Approximate values: calculated results with some random noise added.

The value we adopt for the approximate HSE06+SOC hole barrier from In0.4375Ga0.5625As0.8125P0.1875 into In0.625Ga0.375P of In0.4375Ga0.5625As0.8125P0.1875/In0.625Ga0.375P on GaAs(001) is 0.50 eV.
Using approximate HSE06 hybrid DFT, we find that the complex binding energy (neutral defects, isolated defects minus complex) for a Va_Be-Li_Be pair in wurtzite BeO (remark: Li_Be–v_Be can rearrange into a lower defect) is 0.64 eV.
Property: complex binding energy (neutral defects, isolated defects minus complex); system: Ga on Hf's site next to a vacancy of O in HfZrO4 (Pc, an ordered alloy); approximate HSE06 hybrid DFT value: 3.67 eV.
Question: For a Va_O-Ba_Hf pair in baddeleyite-type HfO2 (remark: the host may rearrange around Ba_Hf–v_O(+2); a lower state of Ba_Hf–v_O(+2) may be missing), what is the transition level ε(+2/0) measured down from the CBM in approximate HSE06 hybrid DFT? Answer: 4.68 eV.
System: a Se_Si-Au_Si pair in diamond cubic Si; functional: approximate r2SCAN meta-GGA; lowest energy found relative to the nearest-neighbour configuration for defects 3.85 Å apart in charge state -1: about 0.86 eV.
Result for C_As or C_P at the In0.5Ga0.5As/InP(001) interface (incorporated dose: 1.43x10^14 at/cm2), approximate r2SCAN meta-GGA level, energy of segregation to the interface from within InP: about -0.19 eV.
For the lowest energy found relative to the nearest-neighbour configuration for defects 3.8 Å apart in charge state +2 for a B_Be-B_Be pair in bromellite (BeO), the approximate r2SCAN meta-GGA value is about -0.1 eV.
We consider sample 3 of the contact of amorphous Ti0.50(Si,Ge)0.50 on Si0.5Ge0.5 with Ge replaced by In at plane 4, site 3 (3 Ge and 1 Si neighbours), for which the approximate HSE06+SOC energy of segregation from the bulk is about -0.1 eV.
Modelling Ga migration by the vacancy mechanism in Ag (Fm-3m, fcc, on Ag's site, paired with a vacancy of Ag) with approximate r2SCAN meta-GGA, one finds that the binding energy of the solute-vacancy pair (positive when bound) is about 0.1 eV.
